formula	method	remark	predicted bandgap without tail states [eV]
a-Ge13As12S75	ML-r²SCAN+D3	a learned potential made the glass	2.36